Estimates, from a fitted model

# ML-estimated band gap [eV]; ML-estimated formation enthalpy [eV atom⁻¹]
BiI0.14Br0.86: 0.28 -0.47
Al2Sn13Se13S3: 1.0 -0.52
Li<sub>2</sub>MgGe: 0.9 -0.42
La<sub>5</sub>As<sub>2</sub>Se<sub>9</sub>Br<sub>3</sub>: 1.9 -1.7
BIrSe: 1.5 -0.34
SrNa4(BO3)2: 5.1 -2.5
K<sub>6</sub>Zr<sub>2.96</sub>Nb<sub>1.04</sub>S<sub>22</sub>: 2.0 -1.2
AgBaCl<sub>6</sub>O<sub>30</sub>Ta<sub>3</sub>: 3.6 -0.9
Te<sub>0.7</sub>W<sub>0.3</sub>O<sub>2</sub>: 3.1 -1.5
LiLuSb4Se8: 0.9 -0.66
BaFeSF (space group P4/nmm): 1.7 -2.3
Mn<sub>3</sub>Ga<sub>2</sub>Pd<sub>2</sub>O<sub>10</sub>: 1.4 -1.7
KO2Tm: 6.1 -3.1
ZnHg6I6Cl4O20: 3.4 -0.56
GaAs<sub>0.57</sub>Sb<sub>0.43</sub>: 0.78 -0.31
Mg0.9Ba0.1BiSe3: 0.8 -0.75
Li2Mn3(SO3)4: 5.0 -1.8
EuSeO<sub>4</sub>: 3.1 -2.1
RbPb<sub>0.8</sub>Ba<sub>1.2</sub>Br<sub>5</sub>: 3.6 -1.9
BaLi<sub>2</sub>Sn<sub>0.25</sub>Si<sub>0.75</sub>Se<sub>4</sub>: 2.7 -1.4
Rb0.3Cs0.7PbBr3: 2.6 -1.4
InBi<sub>2</sub>S<sub>3.25</sub>O<sub>0.75</sub>Cl: 1.6 -0.78
SrMnTl<sub>2</sub>Te<sub>5</sub>: 0.41 -0.62
TeBr: 1.4 -0.25
InTe<sub>7</sub>As<sub>4</sub>: 0.61 -0.11
Y<sub>2</sub>CuMnO<sub>6</sub>: 1.5 -2.8
Ho2ZrS5: 1.5 -2.1
Ni<sub>3</sub>V<sub>2</sub>H<sub>16</sub>O<sub>16</sub>: 2.8 -1.3
Sn<sub>0.15</sub>Te<sub>0.07</sub>Pb<sub>0.85</sub>Se<sub>0.93</sub>: 0.10 -0.48
NaLaSnS<sub>4</sub>: 2.6 -1.4
Fe(ClO<sub>3</sub>)<sub>2</sub>: 3.1 -0.37
CdGe<sub>0.98</sub>Si<sub>0.02</sub>P<sub>2</sub>: 1.8 -0.18